Surrogate-model predictions

Task: estimate the ML-HSE06 result for Ge on the Ga sublattice next to K at an interstitial site in wurtzite GaN.
Answer: binding energy (positive if they attract) (between neutral defects) -0.34 eV

Q: What does ML-predicted HSE06 give for the Si_Hf-Co_i pair in polar orthorhombic HfO2?
A: The complex binding energy, Si_Hf(+1) + Co_i(+3) → Si_Hf–Co_i(+4) is 0.86 eV.

Q: What does surrogate HSE06 give for the Cl_O-Fe_i pair in α-Al2O3?
A: The charge-conserving binding energy for Cl_O(+1) + Fe_i(0) → Cl_O–Fe_i(+1) is 0.35 eV.

Task: estimate the ML-estimated HSE06 result for Si interstitial [+4] in AlAs (F-43m) (zinc-blende).
Answer: energy barrier for diffusion (excluding formation) 1.99 eV

Task: estimate the ML-HSE06 result for a single Cr interstitial and Cl at a site normally held by Si side by side in c-Si (remark: shallow levels aren't counted).
Answer: +2/+1 level relative to the VBM 0.16 eV

Task: estimate the ML-HSE06 result for interstitial Cr immediately neighbouring the F_O substitutional defect in monoclinic Ga2O3 (remark: shallow levels aren't counted).
Answer: ε(+4/+3) referenced to the valence band edge 1.06 eV

Q: What does estimated HSE06 give for an As_Al substitution paired with a sulfur atom occupying an oxygen site in rhombohedral LaAlO3 (R-3c)?
A: The binding energy associated with As_Al(+2) + S_O(+4) → As_Al–S_O(+6) is -1.12 eV.

Q: What does estimated HSE06 give for Ag on La's site next to Sr on La's site in hexagonal La2O3 (remark: shallow levels aren't counted)?
A: The charge transition level (-1/-3) below the conduction band minimum is 3.89 eV.

Q: What does ML-HSE06 give for the S_N-K_i pair in wurtzite AlN (P63mc)?
A: The neutral binding energy is 0.98 eV.

Task: estimate the ML-HSE06 result for a Zr vacancy beside a vacant O site in monoclinic ZrO2 (P21/c).
Answer: fixed-charge binding energy for v_O(+2) + v_Zr(-4) → v_O–v_Zr(-2) 3.08 eV

Q: What does ML-estimated HSE06 give for interstitial silver diffusion in C (Fd-3m) (diamond-cubic, charge -1)?
A: The hopping barrier for long-range diffusion is 4.96 eV.

Task: estimate the ML-estimated HSE06 result for one As atom in place of a host Si atom immediately neighbouring Ba occupying one C site in 3C-SiC (F-43m) (remark: shallow levels aren't counted).
Answer: transition level below conduction band (+3/+2) 1.99 eV